{"compound": "WO3 (001) grown on K2PtCl4 (201), coincidence cell 2", "method": "ML-r2SCAN+rVV10 with HSE06 band edges", "conduction offset (film less substrate) [eV]": -3.0}